Machine-learning estimates, not calculations

the TiSi2(001) [Fddd]/YGe3(010) interface was studied in estimated r2SCAN+rVV10, where its ideal work of separation (W_sep) equals 2.4 J/m².

Within estimated r2SCAN+rVV10, the PtGe(011)/BaS(100) interface (remark: this method failed a lab check: work of separation) is found to have an ideal work of separation (W_sep) of 0.7 J/m².